Machine-learning estimates, not calculations

formula	case	functional	binding energy of the +5 complex [eV]
ferroelectric orthorhombic HfO2	1NN complex of As on the O sublattice with a vacant O site	estimated HSE06	0.13